ML-r²SCAN+rVV10 with HSE06 band edges predicts that trigonal La2O3(0001) on top of MnPS3(001) has a VBO (La2O3 − MnPS3) of 0.56 eV.